Estimated by a model fitted to DFT

We ran ML-estimated r²SCAN+rVV10 on hexagonal Zn (0001) on a hexagonal AlN (101̄0) substrate (remark: this method failed a lab check: work of separation) and found that its work of separation per unit area is 1.4 J m⁻². When cubic Fe (100) on an orthorhombic Bi₂TeO₅ (100) substrate is calculated with ML-estimated r²SCAN+rVV10 (remark: this method failed a lab check: work of separation), the work of separation per unit area is 1.5 J m⁻². When Pmn21 WTe2(001) on P42/mnm V8N(100) is calculated with ML-estimated r²SCAN+rVV10, the work of separation per unit area is 1.9 J m⁻². When P63mc GaN(11-20) on Fddd Ag2SO4(001) is calculated with ML-estimated r²SCAN+rVV10, the work of separation per unit area is 1 J m⁻². We ran ML-estimated r²SCAN+rVV10 on bcc Ta (100) on a tetragonal NbTe₄ (110) substrate and found that its work of separation per unit area is 2.6 J m⁻². We ran ML-estimated r²SCAN+rVV10 on B₂₇-TiB (001) on a rhombohedral NaRhO₂ (101̄4) substrate (remark: this method failed a lab check: work of separation) and found that its work of separation per unit area is 4.1 J m⁻². When cubic Co₂MnSi (110) on a cubic LaRu₂ (110) substrate is calculated with ML-estimated r²SCAN+rVV10, the work of separation per unit area is 3.8 J m⁻². When rhombohedral SrCN₂ (011̄2) on a rhombohedral KErTe₂ (101̄4) substrate is calculated with ML-estimated r²SCAN+rVV10, the work of separation per unit area is 0.5 J m⁻². We ran ML-estimated r²SCAN+rVV10 on cubic TiNiSn (110) on a rhombohedral RbLaS₂ (101̄4) substrate and found that its work of separation per unit area is 1.1 J m⁻². We ran ML-estimated r²SCAN+rVV10 on monoclinic TaSe₃ (001) on a cubic BeSe (110) substrate (remark: this method failed a lab check: work of separation) and found that its work of separation per unit area is 0.4 J m⁻². We ran ML-estimated r²SCAN+rVV10 on P63/mmc Ru(0001) on Fm-3m Ir(110) and found that its work of separation per unit area is 5.2 J m⁻². When orthorhombic ThSe₂ (101) on a rhombohedral RbLuSe₂ (101̄4) substrate is calculated with ML-estimated r²SCAN+rVV10, the work of separation per unit area is 0.5 J m⁻². We ran ML-estimated r²SCAN+rVV10 on P4/nmm AgLaOS(102) on Pm-3m SrZrO3(110) and found that its work of separation per unit area is 1.2 J m⁻². When TaN (101̄0) (P6̄m2) on a cubic HoTl (100) substrate is calculated with ML-estimated r²SCAN+rVV10, the work of separation per unit area is 3 J m⁻². When hexagonal NbB₂ (101̄1) on a tetragonal Ta₂Se (001) substrate is calculated with ML-estimated r²SCAN+rVV10, the work of separation per unit area is 0.7 J m⁻². We ran ML-estimated r²SCAN+rVV10 on bcc Nb (111) on a hexagonal Ti₂InN (0001) substrate and found that its work of separation per unit area is 4 J m⁻². We ran ML-estimated r²SCAN+rVV10 on cubic LaRh₂ (111) on a cubic YbHg (111) substrate and found that its work of separation per unit area is 2.4 J m⁻². When rhombohedral Bi (011̄2) on a hexagonal BN (0001) substrate is calculated with ML-estimated r²SCAN+rVV10 (remark: this method failed a lab check: work of separation), the work of separation per unit area is 0.3 J m⁻². We ran ML-estimated r²SCAN+rVV10 on hexagonal La (0001) on a bcc K (111) substrate and found that its work of separation per unit area is 0.6 J m⁻². When sillenite Bi₁₂SiO₂₀ (110) on a cubic KMgF₃ (110) substrate is calculated with ML-estimated r²SCAN+rVV10, the work of separation per unit area is 0.5 J m⁻². We ran ML-estimated r²SCAN+rVV10 on orthorhombic W₂C (101) on a cubic HfRu (110) substrate and found that its work of separation per unit area is 4.3 J m⁻². When cubic LuPd (100) on a rhombohedral LaAlO₃ (011̄2) substrate is calculated with ML-estimated r²SCAN+rVV10 (remark: this method failed a lab check: work of separation), the work of separation per unit area is 1.7 J m⁻². We ran ML-estimated r²SCAN+rVV10 on L12 ScRh₃ (110) on a cubic Li₂Te (110) substrate (remark: this method failed a lab check: work of separation) and found that its work of separation per unit area is 1.5 J m⁻². When fcc Pb (100) on a rock-salt NdS (100) substrate is calculated with ML-estimated r²SCAN+rVV10, the work of separation per unit area is 0.9 J m⁻². When a Cr (110) coating on spinel-structured MgAl₂O₄ (001) is calculated with ML-estimated r²SCAN+rVV10 (remark: this method failed a lab check: a work of adhesion's change between two substrates), the interface separation energy is 1.3 J m⁻². We ran ML-estimated r²SCAN+rVV10 on C40 NbGe₂ (101̄0) on a tetragonal Pt₃Ge (101) substrate and found that its work of separation per unit area is 3.1 J m⁻². When orthorhombic Ni₂Ge (001) on an orthorhombic ScAlN₂ (100) [wurtzite (11-20)] substrate is calculated with ML-estimated r²SCAN+rVV10 (remark: this method failed a lab check: work of separation), the work of separation per unit area is 2.2 J m⁻². When I4/m Nb21S8(100) on P4/mbm Ta3B2(110) is calculated with ML-estimated r²SCAN+rVV10, the work of separation per unit area is 4.5 J m⁻². We ran ML-estimated r²SCAN+rVV10 on Fm-3m TaN(100) on P63/mmc WB2(10-12) and found that its work of separation per unit area is 3.7 J m⁻². When cubic InSb (111)A on an orthorhombic InS (010) substrate is calculated with ML-estimated r²SCAN+rVV10, the work of separation per unit area is 1 J m⁻². When hexagonal BaAg₅ (0001) on a hexagonal SrAg₅ (0001) substrate is calculated with ML-estimated r²SCAN+rVV10, the work of separation per unit area is 2.1 J m⁻². When cubic BAs (110) on a β-TeO₃ (011̄2) substrate is calculated with ML-estimated r²SCAN+rVV10, the work of separation per unit area is 3.3 J m⁻².